Surrogate-model predictions

With ML-predicted r²SCAN+rVV10, we obtain for Pm-3m Ni3Si(100) on Cmcm HfSi2(021) a work of separation W_sep of 4.5 J/m². With ML-predicted r²SCAN+rVV10, we obtain for P63/mmc Ta3AlC2(0001) on R-3m MoB2(10-14) a work of separation W_sep of 5.19 J/m². Calculations on orthorhombic CrB4(101) on cubic SrPd2(100) with ML-predicted r²SCAN+rVV10 yield a work of separation W_sep of 2.93 J/m². With ML-predicted r²SCAN+rVV10, we obtain for trigonal Ag2F(10-10) on cubic HoRh(111) a work of separation W_sep of 3.14 J/m².